Surrogate-model predictions

1. sinoite (disilicon dinitride oxide), gallium–oxygen defect pair (Ga_N–O_N): ML-HSE (remark: shallow levels aren't counted) E(2-/3-) - E_VBM 5.85 eV
2. calcium fluoride (Fm-3m, no. 225), hafnium–scandium defect pair (Hf_Ca–Sc_Ca): ML-HSE (remark: shallow levels aren't counted) E(+/0) - E_VBM 8.22 eV